Ni5Ga2Zn in #139 by ML-r2SCAN meta-GGA → reflectivity at 450 nm 44.5 %
Dy8TaAs7S8 in #221 by ML-r2SCAN meta-GGA → bulk modulus under hydrostatic loading 88 GPa
interface between Ce(001) and ε-TaN-type TaN(11−20) by ML-r²SCAN+rVV10 (remark: this method failed a lab check) → contact angle 20 deg
MnAlAg3Sn8Rh2 in P4/nmm by ML-r2SCAN meta-GGA → largest on-site spin moment (sphere-integrated) 3.81 μ_B